# ML estimates

ML-r²SCAN+rVV10 run on AgSbP₂S₆ (Cmc2₁, #36) finished: mean electron mass = 1.4 m_e
ML-r2SCAN run on Zr₀.₄₇Zn₀.₂₉Ta₀.₂₄ glass (remark: a learned potential made the glass) finished: density = 9.0 g/cm³